# Properties predicted by machine learning for known or invented materials (not first-principles results)

At the ML-r²SCAN with HSE06 band edges level, GaSb (110) covered by VCoSi (remark: this method failed a lab check) shows a ΦBn of 0.30 eV.

At the ML-r²SCAN with HSE06 band edges level, ZnO (0001) covered by Pd2As (remark: this method failed a lab check) shows a ΦBn of 0.02 eV.

At the ML-r²SCAN with HSE06 band edges level, AlGaN2 (0001) covered by Ni3Sn4 (remark: this method failed a lab check) shows a ΦBn of 1.71 eV.

At the ML-r²SCAN with HSE06 band edges level, 6H-SiC (000-1) covered by ZrC (remark: this method failed a lab check) shows a ΦBn of 1.49 eV.